{"formula": "amorphous SiO2/HfO2 with a mixed-oxide dipole layer (50% La, 50% Rb)", "xc": "ML-r²SCAN", "remark": "a learned potential made the glass; this method failed a lab check; the HfO2 is largely crystalline", "threshold voltage shift [V]": -1.36}
{"formula": "amorphous SiO2/HfO2 with an oxide layer of 50% Dy and 50% In, at 3.6×10¹⁴ cations/cm²", "xc": "ML-r²SCAN", "remark": "a learned potential made the glass; this method failed a lab check; the HfO2 is largely crystalline", "threshold voltage shift [V]": -0.25}
{"formula": "amorphous SiO2/HfO2 with a mixed-oxide dipole layer (75% Al, 25% Rb)", "xc": "ML-r²SCAN", "remark": "a learned potential made the glass; this method failed a lab check; the HfO2 is largely crystalline", "threshold voltage shift [V]": -0.57}
{"formula": "amorphous SiO2–HfO2 dielectric stack whose P–Yb–O interlayer contains 3.6×10¹⁴ cations per square centimetre (50% P and 50% Yb)", "xc": "ML-r²SCAN", "remark": "a learned potential made the glass; this method failed a lab check; the HfO2 is largely crystalline", "threshold voltage shift [V]": -0.23}
{"formula": "amorphous SiO2/HfO2 with a mixed-oxide dipole layer (75% Mg, 25% In)", "xc": "ML-r²SCAN", "remark": "a learned potential made the glass; this method failed a lab check; the HfO2 is largely crystalline", "threshold voltage shift [V]": -0.32}
{"formula": "amorphous SiO2–HfO2 dielectric stack whose Al–Ti–O interlayer contains 10.9×10¹⁴ cations per square centimetre (50% Al and 50% Ti)", "xc": "ML-r²SCAN", "remark": "a learned potential made the glass; this method failed a lab check; the HfO2 is largely crystalline", "threshold voltage shift [V]": 0.08}
{"formula": "amorphous SiO2/HfO2 with a mixed-oxide dipole layer (75% Sn, 25% Ga)", "xc": "ML-r²SCAN", "remark": "a learned potential made the glass; this method failed a lab check; the HfO2 is largely crystalline", "threshold voltage shift [V]": 0.02}
{"formula": "amorphous SiO2/HfO2 with a mixed-oxide dipole layer (75% Ga, 25% Li)", "xc": "ML-r²SCAN", "remark": "a learned potential made the glass; this method failed a lab check; the HfO2 is largely crystalline", "threshold voltage shift [V]": -0.30}
{"formula": "amorphous SiO2/HfO2 with an oxide layer of Bi, at 3.6×10¹⁴ cations/cm²", "xc": "ML-r²SCAN", "remark": "a learned potential made the glass; this method failed a lab check; the HfO2 is largely crystalline", "threshold voltage shift [V]": -0.72}
{"formula": "amorphous SiO2/HfO2 with a dipole layer of Rb oxide (10.9×10¹⁴ cations/cm²)", "xc": "ML-r²SCAN", "remark": "a learned potential made the glass; this method failed a lab check; the HfO2 is largely crystalline", "threshold voltage shift [V]": -2.19}
{"formula": "amorphous SiO2/HfO2 with a mixed-oxide dipole layer (75% V, 25% Al)", "xc": "ML-r²SCAN", "remark": "a learned potential made the glass; this method failed a lab check; the HfO2 is largely crystalline", "threshold voltage shift [V]": -0.07}
{"formula": "amorphous SiO2/HfO2 with a mixed-oxide dipole layer (75% P, 25% Ca)", "xc": "ML-r²SCAN", "remark": "a learned potential made the glass; this method failed a lab check; the HfO2 is largely crystalline", "threshold voltage shift [V]": -0.55}
{"formula": "amorphous SiO2/HfO2 with a mixed-oxide dipole layer (75% Ho, 25% W)", "xc": "ML-r²SCAN", "remark": "a learned potential made the glass; this method failed a lab check; the HfO2 is largely crystalline", "threshold voltage shift [V]": -0.23}
{"formula": "amorphous SiO2/HfO2 with an oxide layer of 50% Be and 50% Sr, at 10.9×10¹⁴ cations/cm²", "xc": "ML-r²SCAN", "remark": "a learned potential made the glass; this method failed a lab check; the HfO2 is largely crystalline", "threshold voltage shift [V]": -0.66}
{"formula": "amorphous SiO2/HfO2 with an oxide layer of 50% Dy and 50% W", "xc": "ML-r²SCAN", "remark": "a learned potential made the glass; this method failed a lab check; the HfO2 is largely crystalline", "threshold voltage shift [V]": -0.21}
{"formula": "amorphous SiO2/HfO2 with a mixed-oxide dipole layer (50% Eu, 50% Ge)", "xc": "ML-r²SCAN", "remark": "a learned potential made the glass; this method failed a lab check; the HfO2 is largely crystalline", "threshold voltage shift [V]": -0.28}
{"formula": "amorphous SiO2/HfO2 with an oxide layer of 50% Dy and 50% Yb", "xc": "ML-r²SCAN", "remark": "a learned potential made the glass; this method failed a lab check; the HfO2 is largely crystalline", "threshold voltage shift [V]": -0.34}
{"formula": "amorphous SiO2/HfO2 with an oxide layer of 50% Li and 50% Yb", "xc": "ML-r²SCAN", "remark": "a learned potential made the glass; this method failed a lab check; the HfO2 is largely crystalline", "threshold voltage shift [V]": -0.65}
{"formula": "amorphous SiO2/HfO2 with a mixed-oxide dipole layer (50% Nb, 50% Te)", "xc": "ML-r²SCAN", "remark": "a learned potential made the glass; this method failed a lab check; the HfO2 is largely crystalline", "threshold voltage shift [V]": -0.64}
{"formula": "amorphous SiO2/HfO2 with a mixed-oxide dipole layer (50% Pb, 50% Ta)", "xc": "ML-r²SCAN", "remark": "a learned potential made the glass; this method failed a lab check; the HfO2 is largely crystalline", "threshold voltage shift [V]": -0.52}
{"formula": "amorphous SiO2/HfO2 with a mixed-oxide dipole layer (50% Lu, 50% Tc)", "xc": "ML-r²SCAN", "remark": "a learned potential made the glass; this method failed a lab check; the HfO2 is largely crystalline", "threshold voltage shift [V]": -0.19}
{"formula": "amorphous SiO2/HfO2 with a mixed-oxide dipole layer (50% Cs, 50% Sc)", "xc": "ML-r²SCAN", "remark": "a learned potential made the glass; this method failed a lab check; the HfO2 is largely crystalline", "threshold voltage shift [V]": -1.09}
{"formula": "amorphous SiO2/HfO2 with a mixed-oxide dipole layer (75% Nb, 25% B)", "xc": "ML-r²SCAN", "remark": "a learned potential made the glass; this method failed a lab check; the HfO2 is largely crystalline", "threshold voltage shift [V]": -0.22}
{"formula": "amorphous SiO2/HfO2 with a mixed-oxide dipole layer (50% Dy, 50% Nd)", "xc": "ML-r²SCAN", "remark": "a learned potential made the glass; this method failed a lab check; the HfO2 is largely crystalline", "threshold voltage shift [V]": -0.49}
{"formula": "amorphous SiO2/HfO2 with a mixed-oxide dipole layer (75% Ti, 25% Ag)", "xc": "ML-r²SCAN", "remark": "a learned potential made the glass; this method failed a lab check; the HfO2 is largely crystalline", "threshold voltage shift [V]": -0.38}
{"formula": "amorphous SiO2/HfO2 with a mixed-oxide dipole layer (50% Se, 50% V)", "xc": "ML-r²SCAN", "remark": "a learned potential made the glass; this method failed a lab check; the HfO2 is largely crystalline", "threshold voltage shift [V]": -0.55}
{"formula": "amorphous SiO2/HfO2 with a mixed-oxide dipole layer (75% Y, 25% B)", "xc": "ML-r²SCAN", "remark": "a learned potential made the glass; this method failed a lab check; the HfO2 is largely crystalline", "threshold voltage shift [V]": -0.31}
{"formula": "amorphous SiO2/HfO2 with a mixed-oxide dipole layer (75% Ga, 25% Eu)", "xc": "ML-r²SCAN", "remark": "a learned potential made the glass; this method failed a lab check; the HfO2 is largely crystalline", "threshold voltage shift [V]": -0.05}
{"formula": "a-SiO2/GeO_x/a-HfO2", "xc": "ML-r²SCAN", "remark": "a learned potential made the glass; this method failed a lab check; the HfO2 is largely crystalline", "threshold voltage shift [V]": -0.06}
{"formula": "amorphous SiO2/HfO2 with an oxide layer of 75% Ta and 25% Nd", "xc": "ML-r²SCAN", "remark": "a learned potential made the glass; this method failed a lab check; the HfO2 is largely crystalline", "threshold voltage shift [V]": -0.22}
{"formula": "amorphous SiO2/HfO2 with a mixed-oxide dipole layer (75% Na, 25% Tl)", "xc": "ML-r²SCAN", "remark": "a learned potential made the glass; this method failed a lab check; the HfO2 is largely crystalline", "threshold voltage shift [V]": -1.53}